Task: estimate the ML-r2SCAN+rVV10 result for Au(111) deposited on Zr-ended 211 MAX-structured Zr$_{2}$SnC(0001) (remark: this method failed a lab check).
Answer: interfacial cleavage energy 4.19 J m⁻²

Q: What does ML-r2SCAN+rVV10 give for Be(0001) on Ni2Si(101) (Co2Si structure) (remark: this method failed a lab check)?
A: The interfacial cleavage energy is 3.47 J m⁻².